Q: What does ML-r²SCAN+rVV10 give for Ba2SiO2S2 in P21/m?
A: The S-wave velocity V<sub>S</sub> is 2.37 km/s.

Q: What does ML-r2SCAN give for Cu5Ir in C2/m?
A: The S-wave velocity V<sub>S</sub> is 2.30 km/s.

Task: estimate the ML-r2SCAN result for Ge<sub>2</sub>MgPtSr in I-4m2.
Answer: S-wave velocity V<sub>S</sub> 2.54 km/s

Task: estimate the ML-r2SCAN result for CuO<sub>32</sub>Zn<sub>31</sub> in Pm-3m.
Answer: S-wave velocity V<sub>S</sub> 3.30 km/s

Task: estimate the ML-r²SCAN+rVV10 result for Ca<sub>2</sub>Ni<sub>10</sub>Sb<sub>6</sub>Sr<sub>3</sub>Tc<sub>4</sub> in P-3m1.
Answer: S-wave velocity V<sub>S</sub> 2.31 km/s

Q: What does ML-r2SCAN give for Ca<sub>2</sub>Fe<sub>35</sub>Sc<sub>3</sub> in P6<sub>3</sub>/mmc?
A: The S-wave velocity V<sub>S</sub> is 3.06 km/s.

Task: estimate the ML-r2SCAN result for GaPd<sub>2</sub>Pt<sub>3</sub> in P6/mmm.
Answer: S-wave velocity V<sub>S</sub> 1.95 km/s

Task: estimate the ML-r2SCAN result for Dy2Hg2Au2Se3S3 in P312.
Answer: S-wave velocity V<sub>S</sub> 1.27 km/s

Task: estimate the ML-r2SCAN result for CaCuPt in Imma.
Answer: S-wave velocity V<sub>S</sub> 2.25 km/s

Task: estimate the ML-r2SCAN result for CoPd<sub>2</sub>Sb<sub>6</sub> in P2.
Answer: S-wave velocity V<sub>S</sub> 2.34 km/s

Task: estimate the ML-r2SCAN result for NbSe<sub>16</sub>Si<sub>48</sub>V<sub>7</sub> in Amm2.
Answer: S-wave velocity V<sub>S</sub> 3.55 km/s

Task: estimate the ML-r2SCAN result for Ca<sub>2</sub>InSe<sub>2</sub> in C2/m.
Answer: S-wave velocity V<sub>S</sub> 2.15 km/s

Task: estimate the ML-r2SCAN result for Al<sub>6</sub>HfNb in P4/mmm.
Answer: S-wave velocity V<sub>S</sub> 4.42 km/s

Task: estimate the ML-r2SCAN result for Au<sub>2</sub>La<sub>4</sub>Ta<sub>5</sub> in P2/m.
Answer: S-wave velocity V<sub>S</sub> 1.52 km/s

Q: What does ML-r2SCAN give for Rb<sub>2</sub>SbScSe<sub>4</sub> in R-3m?
A: The S-wave velocity V<sub>S</sub> is 2.27 km/s.

Q: What does ML-r2SCAN give for Ta2CuGa3 in P63/mmc?
A: The S-wave velocity V<sub>S</sub> is 3.06 km/s.

Q: What does ML-r2SCAN give for C<sub>2</sub>O<sub>2</sub>TaZr<sub>3</sub> in P3m1?
A: The S-wave velocity V<sub>S</sub> is 3.80 km/s.

Q: What does ML-r²SCAN+U give for Cu<sub>3</sub>Mo<sub>2</sub>O<sub>10</sub> in P2<sub>1</sub>/c?
A: The S-wave velocity V<sub>S</sub> is 2.44 km/s.

Task: estimate the ML-r2SCAN result for AgFe<sub>2</sub>Mn in P4/mmm.
Answer: S-wave velocity V<sub>S</sub> 2.30 km/s

Task: estimate the ML-r2SCAN result for YNi3Al2 in Cmmm.
Answer: S-wave velocity V<sub>S</sub> 3.41 km/s

Task: estimate the ML-r2SCAN result for YRhSn2 in Cmcm.
Answer: S-wave velocity V<sub>S</sub> 2.13 km/s

Q: What does ML-r2SCAN give for Mn<sub>5</sub>Mo<sub>5</sub>Si<sub>6</sub> in Amm2?
A: The S-wave velocity V<sub>S</sub> is 3.97 km/s.

Task: estimate the ML-r2SCAN result for Cu<sub>4</sub>Ga<sub>5</sub>Y<sub>5</sub> in P-3m1.
Answer: S-wave velocity V<sub>S</sub> 2.70 km/s

Q: What does ML-r2SCAN give for Ag<sub>5</sub>CaMg<sub>9</sub>Sc<sub>7</sub>Y<sub>9</sub> in R-3?
A: The S-wave velocity V<sub>S</sub> is 2.48 km/s.

Q: What does ML-r2SCAN give for FrIn<sub>5</sub>Zr<sub>4</sub> in P4/mmm?
A: The S-wave velocity V<sub>S</sub> is 1.94 km/s.

Q: What does ML-r2SCAN give for Au<sub>2</sub>HfSr in R3?
A: The S-wave velocity V<sub>S</sub> is 1.48 km/s.

Q: What does ML-r2SCAN give for F4ZnAl in C2/m?
A: The S-wave velocity V<sub>S</sub> is 3.12 km/s.

Q: What does ML-r2SCAN give for RaC<sub>2</sub>O<sub>4</sub>·H<sub>2</sub>O in C2/m?
A: The S-wave velocity V<sub>S</sub> is 1.89 km/s.

Q: What does ML-r2SCAN give for Au<sub>3</sub>Ga<sub>4</sub>PdY<sub>2</sub> in P-4m2?
A: The S-wave velocity V<sub>S</sub> is 1.70 km/s.

Task: estimate the ML-r2SCAN result for Ba<sub>2</sub>BiGe<sub>2</sub> in Pmn2<sub>1</sub>.
Answer: S-wave velocity V<sub>S</sub> 1.64 km/s

Q: What does ML-r2SCAN give for HfPtRuZn in F-43m?
A: The S-wave velocity V<sub>S</sub> is 2.47 km/s.

Task: estimate the ML-r2SCAN result for Ta5C4Sb2 in R-3m.
Answer: S-wave velocity V<sub>S</sub> 2.20 km/s